ML estimates (not simulated directly)

[ML-r2SCAN] ScLi5S4(0 0 1) surface [Pmmn, orthorhombic]: ionization potential = 5.5 eV
[ML-r2SCAN] GdF3 [Pnma], (011) surface: ionization potential = 9.0 eV
[ML-r2SCAN+rVV10] thallous tungstate(0 0 1) surface [Pnma, orthorhombic]: ionization potential = 6.2 eV
[ML-r2SCAN+rVV10] mercury dibromide(1 7 0) surface [Ibam, orthorhombic]: ionization potential = 7.1 eV
[ML-r2SCAN+rVV10] Bi2Nd6S9O3(1 0 0) surface [P-1, triclinic] (remark: 4f levels left out): ionization potential = 5.4 eV
[ML-r2SCAN] MgMn4O5 [I-4], (210) surface: ionization potential = 4.0 eV
[ML-r2SCAN] Ti4La4BaO15(0001) surface [P-3, trigonal]: ionization potential = 5.1 eV
[ML-r2SCAN+rVV10] BGGS(0 0 1) surface [Pm, monoclinic]: ionization potential = 5.3 eV
[ML-r2SCAN] SnS3O8 [Cmme], (111) surface: ionization potential = 7.0 eV
[ML-r2SCAN] HfGaCuS4(1 0 0) surface [P4122, tetragonal]: ionization potential = 5.6 eV
[ML-r2SCAN+U+rVV10] Cu2Ge3O8(0 0 1) surface [C2/m, monoclinic]: ionization potential = 7.2 eV
[ML-r2SCAN] orthorhombic dicalcium stannide(1 0 0) surface: ionization potential = 2.5 eV
[ML-r2SCAN+rVV10] RuInAlTa2O9(0001) surface [R-3m, rhombohedral]: ionization potential = 4.9 eV
[ML-r2SCAN] Ra2O2(0 1 1) surface [Immm, orthorhombic]: ionization potential = 2.6 eV
[ML-r2SCAN+rVV10] Zn8SrAs2P4(1 1 2) surface [Immm, orthorhombic]: ionization potential = 4.4 eV
[ML-r2SCAN] NbLuO3(-1 1 1) surface [P-1, triclinic]: ionization potential = 3.5 eV
[ML-r2SCAN+U+rVV10] LiC3O3N3H3Cl [R3m], (11-20) surface: ionization potential = 7.1 eV
[ML-r2SCAN+rVV10] Sc2LiPSe2(0001) surface [P-3m1, trigonal]: ionization potential = 3.6 eV
[ML-r2SCAN] AgScV2Te4 [R3m], (11-20) surface: ionization potential = 4.8 eV
[ML-r2SCAN] LaNa3S3(0 0 1) surface [P1, triclinic]: ionization potential = 4.3 eV
[ML-r2SCAN] Bi2Ca2O5(1 0 0) surface [P21/m, monoclinic]: ionization potential = 5.2 eV
[ML-r2SCAN+rVV10] NbK3S4(2 1 0) surface [Pnma, orthorhombic]: ionization potential = 4.8 eV
[ML-r2SCAN] AgK3O(10-11) surface [P63/mmc, hexagonal]: ionization potential = 2.3 eV
[ML-r2SCAN] strontium zinc oxysulfide(0 0 1) surface [Pnma, orthorhombic]: ionization potential = 5.2 eV